Machine-learning estimates, not calculations

- wurtzite AlN, substitutional C on the N site directly beside P substituting for Al: ML-estimated HSE06 (remark: shallow levels aren't counted) thermodynamic charge transition level (+2/+1) from the valence band 0.11 eV